| Crystal | Functional | Remark | W_sep [J/m^2] |
|---|---|---|---|
| NbC (110)–CuAu (101) interface | ML-r²SCAN+rVV10 | this method failed a lab check | 3.00 |
| LaPO4 (010)–Ni (111) interface | ML-r²SCAN+rVV10 | this method failed a lab check | 0.75 |